Estimates for ideal, clean interfaces

According to ML-predicted r2SCAN+rVV10, SrCaSi(100) (Pnma) grown on Ag₂SO₄(001) (Fddd) has a work of separation of 1.7 J/m^2. According to ML-predicted r2SCAN+rVV10, Pmmn Cu3Sn(001) on I-4 Zr3Te(110) has a work of separation of 3.22 J/m^2. At the ML-predicted r2SCAN+rVV10 level, Pm-3m NdHg(111) on I-42d CuGaS2(103) (remark: this method failed a lab check: work of separation) shows a work of separation of 2.25 J/m^2. At the ML-predicted r2SCAN+rVV10 level, SmRh(100) (Pm3̄m) grown on ZrB₁₂(100) (Fm3̄m) shows a work of separation of 4.29 J/m^2. At the ML-predicted r2SCAN+rVV10 level, ScS(100) (Fm3̄m) grown on Co₂MnGa(110) (Fm3̄m) shows a work of separation of 1.92 J/m^2. According to ML-predicted r2SCAN+rVV10, InGa₃N₄(010) (Cm) [wurtzite (11-20)] grown on CaPtF₆(011̄2) (R3̄) has a work of separation of 0.95 J/m^2. At the ML-predicted r2SCAN+rVV10 level, BaCu₂S₂(001) (Pnma) grown on CaCl₂(110) (Pnnm) shows a work of separation of 0.84 J/m^2. At the ML-predicted r2SCAN+rVV10 level, TaGe₂(0001) (P6₂22) grown on NiS(101̄1) (R3m) shows a work of separation of 2.28 J/m^2. According to ML-predicted r2SCAN+rVV10, the Mg(0001)/Ta₂B(101) (CuAl2 structure) interface (remark: this method has passed no lab check, and failed one on pairs that react) has a work of separation of 2.56 J/m^2. According to ML-predicted r2SCAN+rVV10, YbHg(110) (Pm3̄m) grown on MgAg(100) (Pm3̄m) has a work of separation of 1.84 J/m^2. At the ML-predicted r2SCAN+rVV10 level, TlSbTe₂(0001) (R3̄m) grown on Sb₂Te₃(0001) (R3̄m) shows a work of separation of 0.31 J/m^2. According to ML-predicted r2SCAN+rVV10, Ru₂Si(100) (Pnma) grown on Ir(100) (Fm3̄m) has a work of separation of 5.68 J/m^2. According to ML-predicted r2SCAN+rVV10, Cr₂O₃(101̄1) (R3̄c) grown on TbN(100) (Fm3̄m) has a work of separation of 2.06 J/m^2. At the ML-predicted r2SCAN+rVV10 level, MoN(101̄0) (P6₃mc) grown on SiGe(110) (F4̄3m) (remark: this method failed a lab check: work of separation) shows a work of separation of 2.85 J/m^2. At the ML-predicted r2SCAN+rVV10 level, CuBr(111)A (F4̄3m) grown on CaMg₂Bi₂(0001) (P3̄m1) shows a work of separation of 0.76 J/m^2. According to ML-predicted r2SCAN+rVV10, Pnma IrGe(001) on Pbcn Rh2O3(100) (remark: this method failed a lab check: work of separation) has a work of separation of 2.2 J/m^2. At the ML-predicted r2SCAN+rVV10 level, YCu₅(112̄1) (P6/mmm) grown on KAuO₂(001) (Pmmm) (remark: this method failed a lab check: work of separation) shows a work of separation of 0.34 J/m^2. At the ML-predicted r2SCAN+rVV10 level, the Ru(0001)/TaN-terminated Ta₂N(101̄1) (ε-Fe2N structure) interface (remark: this method has passed no lab check, and failed one on pairs that react) shows a work of separation of 3.67 J/m^2. At the ML-predicted r2SCAN+rVV10 level, TaSi₂(101̄0) (P6₄22) grown on CuAlS₂(101) (I4̄2d) (remark: this method failed a lab check: work of separation) shows a work of separation of 1.82 J/m^2. According to ML-predicted r2SCAN+rVV10, W(111) (Im3̄m) grown on WB₂(0001) (P6₃/mmc) has a work of separation of 5.13 J/m^2. At the ML-predicted r2SCAN+rVV10 level, C2/c Nb2O5(100) on R-3 MgTiO3(01-12) shows a work of separation of 2.44 J/m^2. At the ML-predicted r2SCAN+rVV10 level, Pnma SrCaSi(001) on R-3c InF3(10-14) shows a work of separation of 2.93 J/m^2. At the ML-predicted r2SCAN+rVV10 level, HfSi₂(010) (Cmcm) grown on SnF₄(001) (I4/mmm) (remark: this method failed a lab check: work of separation) shows a work of separation of 2.35 J/m^2. According to ML-predicted r2SCAN+rVV10, NbP(001) (I4₁md) grown on AlInAs₂(100) (P4̄m2) [zincblende (110)] (remark: this method failed a lab check: work of separation) has a work of separation of 2.72 J/m^2. According to ML-predicted r2SCAN+rVV10, NbAs(001) (I4₁md) grown on SiC(100) (F4̄3m) (remark: this method failed a lab check: work of separation) has a work of separation of 5.28 J/m^2. At the ML-predicted r2SCAN+rVV10 level, Co(110) (Fm3̄m) grown on Ga₂AsP(112) (P4̄m2) [zincblende (110)] (remark: this method failed a lab check: work of separation) shows a work of separation of 2.38 J/m^2. According to ML-predicted r2SCAN+rVV10, Cs(110) (Im3̄m) grown on TiO₂(110) (P4₂/mnm) (remark: this method failed a lab check: work of separation) has a work of separation of 1.05 J/m^2. According to ML-predicted r2SCAN+rVV10, TiTc(111) (Pm3̄m) grown on Cs(111) (Im3̄m) has a work of separation of 0.94 J/m^2. At the ML-predicted r2SCAN+rVV10 level, Ta(110) (Im3̄m) grown on BP(100) (F4̄3m) (remark: this method failed a lab check: work of separation) shows a work of separation of 4.38 J/m^2. At the ML-predicted r2SCAN+rVV10 level, Fm-3m Ag(110) on P4/nmm LaOBr(001) (remark: this method failed a lab check: work of separation) shows a work of separation of 0.42 J/m^2. At the ML-predicted r2SCAN+rVV10 level, Nb₃Ge(110) (Pm3̄n) grown on PbS(110) (Fm3̄m) (remark: this method failed a lab check: work of separation) shows a work of separation of 2.78 J/m^2. According to ML-predicted r2SCAN+rVV10, the Ce(111)/Mg-terminated KMgF₃(001) (cubic perovskite structure) interface (remark: this method failed a lab check: a work of adhesion's change between two substrates) has a work of separation of 0.74 J/m^2.